Rb2N3 [Fdd2], (120) surface / ML-BEEF-vdW, on RPBE's structures / ΔE_ads of H* (DFT, BEEF-vdW): -0.24 eV